1. La2ScSe3 [P-3m1]: ML-r2SCAN+rVV10 (remark: probably metallic, and in good metals electrons carry most of the heat) amorphous limit of the lattice thermal conductivity 0.601 W/(m K)
2. SrPdAgGa2 [I-4m2]: ML-r2SCAN (remark: probably metallic, and in good metals electrons carry most of the heat) amorphous limit of the lattice thermal conductivity 0.512 W/(m K)
3. Sc3CaPd4 [R-3m]: ML-r2SCAN (remark: probably metallic, and in good metals electrons carry most of the heat) amorphous limit of the lattice thermal conductivity 0.726 W/(m K)
4. Y2W3O12 [C2/c]: ML-r2SCAN amorphous limit of the lattice thermal conductivity 0.90 W/(m K)
5. Sr4In6O13 [Iba2]: ML-r2SCAN amorphous limit of the lattice thermal conductivity 1.02 W/(m K)
6. CrTe4 [Pnnm]: ML-r2SCAN (remark: probably metallic, and in good metals electrons carry most of the heat) amorphous limit of the lattice thermal conductivity 0.328 W/(m K)
7. MgP3Sr3 [P2_1/c]: ML-r2SCAN+rVV10 amorphous limit of the lattice thermal conductivity 0.697 W/(m K)
8. Cu3Rh4Zn [R-3m]: ML-r2SCAN (remark: probably metallic, and in good metals electrons carry most of the heat) amorphous limit of the lattice thermal conductivity 1.06 W/(m K)
9. IrLaTi4 [C2/m]: ML-r2SCAN (remark: probably metallic, and in good metals electrons carry most of the heat) amorphous limit of the lattice thermal conductivity 0.735 W/(m K)
10. S3Tl2 [C2/m]: ML-r2SCAN amorphous limit of the lattice thermal conductivity 0.301 W/(m K)
11. Mg15Mn [P-6m2]: ML-r2SCAN (remark: probably metallic, and in good metals electrons carry most of the heat) amorphous limit of the lattice thermal conductivity 0.95 W/(m K)
12. Al2LaTi2 [I4/mmm]: ML-r2SCAN (remark: probably metallic, and in good metals electrons carry most of the heat) amorphous limit of the lattice thermal conductivity 0.815 W/(m K)